Estimated by a model fitted to DFT

Calculations on orthorhombic OsAs2(010) grown on cubic SrO(100) with ML-r²SCAN+rVV10 yield a work of separation of 0.51 J/m².

With ML-r²SCAN+rVV10, we obtain for monoclinic Ga4GeO8(20-1) grown on orthorhombic InS(010) a work of separation of 0.92 J/m².